Formula; Symmetry; Method; Remark; Result
NbIr(110) on CsF(100); -; ML-r2SCAN+rVV10 with HSE06 band edges; this method failed a lab check; electron barrier 0.9 eV
CoNpF6; C2/m; ML-HSE06; -; predicted band gap 3.6 eV
amorphous W59Ir6B35; -; ML-r²SCAN; a learned potential made the glass; density 16.4 g/cm³
CsSr2TaO5; Immm; ML-r²SCAN; -; bulk modulus 85 GPa